Surrogate-model predictions

4H-silicon carbide (P6_3mc), (Mg_C + N_C) complex; ML-predicted HSE06 hybrid DFT (remark: shallow levels aren't counted); E(+2/+1) - E_VBM: 0.52 eV
orthorhombic yttrium trifluoride, W diffusing interstitially, net charge +6; surrogate r2SCAN meta-GGA; migration barrier: 2.66 eV
monoclinic hafnia, (Cd_Hf + Sc_Hf) complex; estimated HSE06 hybrid DFT; pair binding energy for Cd_Hf⁰ + Sc_Hf⁰ -> (Cd_Hf–Sc_Hf)⁰ (positive if bound): 0.74 eV
diamond (carbon), (Cl_C + I_C) complex; surrogate HSE06 hybrid DFT; pair binding energy for Cl_C⁰ + I_C⁺¹ -> (Cl_C–I_C)⁺¹ (positive if bound): 4.31 eV
alpha-quartz silicon dioxide (P3_221), (Ga_O + Fe_i) complex; ML-predicted HSE06 hybrid DFT; pair binding energy for Ga_O⁺² + Fe_i⁺¹ -> (Ga_O–Fe_i)⁺³ (positive if bound): -0.1 eV
monoclinic zirconium dioxide, Na diffusing interstitially, singly positive; estimated HSE06 hybrid DFT; migration barrier: 2.3 eV
theta-aluminum oxide, (Ca_Al + Ge_Al) complex; ML-predicted HSE06 hybrid DFT (remark: shallow levels aren't counted); E(+2/+1) - E_VBM: 0.03 eV
zinc-blende GaP (F-43m), Mo on Ga's site next to O on P's site; surrogate HSE06 hybrid DFT (remark: shallow levels aren't counted); E(+2/+1) - E_VBM: 0.58 eV
BN (F-43m), vacancy of N next to interstitial Li; surrogate HSE06 hybrid DFT; pair binding energy for Vac_N⁺¹ + Li_i⁺¹ -> (Vac_N–Li_i)⁺² (positive if bound): 0.34 eV
wurtzite aluminum nitride, (Ge_Al + Mo_Al) complex; ML-estimated HSE06 hybrid DFT (remark: shallow levels aren't counted); E(+4/+3) - E_VBM: 0.34 eV
diamond cubic silicon, (Li_i + Na_i) complex; ML-HSE06 hybrid DFT (remark: shallow levels aren't counted); E(+2/0) - E_VBM: 0.98 eV
monoclinic gallium(III) oxide, (S_O + O_i) complex; surrogate HSE06 hybrid DFT; pair binding energy for S_O⁺² + O_i⁰ -> (S_O–O_i)⁺² (positive if bound): 2.15 eV
A-lanthana, (Sn_La + Zr_La) complex; ML-predicted HSE06 hybrid DFT; pair binding energy for neutral pair from neutral constituents (positive if bound): 2.15 eV
wurtzite ZnO (P63mc), N on O's site next to Sr on Zn's site; ML-HSE06 hybrid DFT; pair binding energy for neutral pair from neutral constituents (positive if bound): 0.11 eV
zinc-blende aluminum arsenide, (Ti_Al + Vac_As) complex; surrogate HSE06 hybrid DFT (remark: shallow levels aren't counted); E(+2/+1) - E_VBM: 0.54 eV
ordered zinc-blende Si0.5Ge0.5, Be diffusing interstitially, net charge 0; ML-r2SCAN meta-GGA; migration barrier: 0.71 eV
beta-silicon nitride, (Ta_Si + Mn_i) complex; estimated HSE06 hybrid DFT (remark: shallow levels aren't counted); E_CBM - E(-1/-2): 0.72 eV
wurtzite gallium(III) nitride, (Hf_Ga + Ta_Ga) complex; surrogate HSE06 hybrid DFT (remark: shallow levels aren't counted); E(+2/+1) - E_VBM: 2.37 eV
ZB gallium(III) arsenide, (Fe_Ga + Ga_As) complex; ML-estimated HSE06 hybrid DFT (remark: shallow levels aren't counted); E(-1/-2) - E_VBM: 1.05 eV
bixbyite In2O3 (Ia-3), C on In's site next to interstitial Fe; ML-HSE06 hybrid DFT (remark: shallow levels aren't counted); E(+4/+3) - E_VBM: 0.51 eV
tetragonal STO, (Fe_Ti + Cl_i) complex; surrogate HSE06 hybrid DFT (remark: shallow levels aren't counted); E(0/-1) - E_VBM: 1.65 eV